Machine-learned estimates follow: all values approximate what the named method would give, and none is a calculation or measurement. Some random noise has been added.

The ML-estimated r²SCAN result for the dopant segregation energy (positive if the dopant prefers the semiconductor interior to every interface site) of interstitial Cl at the interface that SiGe(100) forms with CaSi (remark: an idealized interface) is about -3.9 eV.
Density functional theory with ML-estimated r²SCAN puts the segregation energy (negative when the best interface site is more stable than a site inside the semiconductor) for Al substituting for Si at the interface that Si(100) forms with VIr (relaxed from COD 2310206) (remark: an idealized interface) at about -1.5 eV.
For the Mn interstitial at the Fe₃Si (D03)/Si(111) interface (remark: an idealized interface), the segregation energy per dopant atom expected from ML-estimated r²SCAN is -2.3 eV.
The ML-estimated r²SCAN prediction for the dopant segregation energy of the Sb (arsenic type)/Si(111) interface with one Na atom in an interstitial position (remark: an idealized interface) is -2.44 eV.
Within ML-estimated r²SCAN, the energy of segregation (dopant at the optimal interface site minus dopant in the semiconductor) for interstitial H at the interface that Si(100) forms with Nb₃Sn (remark: an idealized interface) comes to about -1.2 eV.
Modelling substitutional Sn at the plane of contact between PdGa and Si(110) (remark: an idealized interface) with ML-estimated r²SCAN, one finds that the solute segregation energy (energy with the dopant at its preferred interface site less that with it in the semiconductor) is -0.4 eV.
For interstitial C at the interface of Si(110) with an overlayer of Re (remark: an idealized interface), ML-estimated r²SCAN gives the dopant segregation energy as -2.18 eV.
We report the ML-estimated r²SCAN segregation energy (best interface site versus semiconductor bulk, negative values favour pile-up) for the Tl/Si(100) heterointerface hosting a single Te atom replacing Si (remark: an idealized interface) as about -2.65 eV.
With ML-estimated r²SCAN, the bulk-to-interface transfer energy (dopant energy at the best interface site minus that in the semiconductor) for interstitial Ti at the boundary between Ge(100) and a film of MoSi₂ (remark: an idealized interface) is -3.2 eV.
At the ML-estimated r²SCAN level, the segregation energy (final minus initial energy as the dopant leaves the semiconductor interior for the best interface site) for an interface between V₃Pt (relaxed from COD 1538794) and Ge(111) containing Te occupying one Ge site (remark: an idealized interface) is -1.93 eV.
Next is the O interstitial at the boundary between SiGe(110) and a film of HfSn (remark: an idealized interface), where ML-estimated r²SCAN puts the best-site segregation energy (interface minus semiconductor interior) at -2.1 eV.
